Rough figures, taken from calculations and perturbed at random

4H-SiC (P63mc), B on C's site next to O on C's site / approximate HSE06 hybrid DFT / transition level above valence band (+1/0) 2.43 eV
monoclinic hafnia (P2<sub>1</sub>/c, no. 14), lutetium–copper defect pair (Lu<sub>Hf</sub>–Cu<sub>i</sub>) / approximate HSE06 hybrid DFT / transition level above valence band (0/-2) 5.07 eV